Q: What does ML-DFT (r2SCAN) give for a (101)-oriented CaCu2(BO3)2 surface (I-42m) (from the bulk band edges)?
A: The IP is 5.25 eV.

Task: estimate the ML-hybrid DFT (HSE06) result for Na2BaSi2O6 (P21).
Answer: optical permittivity ε_opt 2.51

Task: estimate the ML-DFT (r2SCAN) result for the Ni3Ge–ZnO(0001) interface.
Answer: interfacial energy γ 1.56 J m⁻²

Q: What does ML-r2SCAN+rVV10 give for Si64C26H10 glass (mass density 2.689 g cm⁻³) (remark: a learned potential made the glass)?
A: The E-modulus is 183 GPa.

Task: estimate the ML-DFT (r2SCAN) result for Sc6C2SeS3 (C2/m).
Answer: estimated bandgap 0.00 eV

Q: What does ML-r2SCAN+rVV10 give for Ho6Cd9Hg2Se12S8 (P3)?
A: The elastic shear modulus is 20.8 GPa.

Task: estimate the ML-DFT (r2SCAN) result for Tl and Mg on each other's sites in Tl2MgTe2 (R-3m) (charge: 0).
Answer: energy required to interchange two atoms on nearby lattice sites 0.68 eV

Q: What does ML-DFT (r2SCAN) give for largely disordered Zn3Sr on HfO2, interfacial oxygen 7 nm⁻² (remark: a learned potential made the glass)?
A: The work of adhesion Wad for rigid separation is 3.06 J m⁻².

Q: What does ML-DFT (r2SCAN) give for Sc2Co3Ga4 (Fmmm)?
A: The E_form is -0.38 eV/atom.

Q: What does ML-DFT (r2SCAN) give for Y3ScIn4 (P4/mmm)?
A: The plasma frequency is 3.47 eV.

Task: estimate the ML-DFT (r2SCAN) result for the neutral point defect v_Sb in CdZnSb4 (P41) (Sb-rich).
Answer: energy of formation 1.75 eV

Q: What does ML-DFT (r2SCAN) give for Cu3TaSe2S2 (C2)?
A: The mean linear CTE at 300 K is 13.2 ×10⁻⁶ K⁻¹.

Task: estimate the ML-DFT (r2SCAN) result for Mg3La on amorphous Al2O3 with 4.5 O/nm² between them (remark: a learned potential made the glass).
Answer: work of adhesion Wad for rigid separation 2.59 J m⁻²

Task: estimate the ML-r2SCAN+rVV10 result for ZrSe2 monolayer/Ni(100).
Answer: work of adhesion W_adh for rigid separation 1.55 J m⁻²

Task: estimate the ML-DFT (r2SCAN) result for Sc4Se2S3 (C2/m).
Answer: mean linear CTE at 300 K 12.3 ×10⁻⁶ K⁻¹

Task: estimate the ML-DFT (r2SCAN) result for the (001) surface of Fe3TiN4 (I-42m).
Answer: electron work function 4.58 eV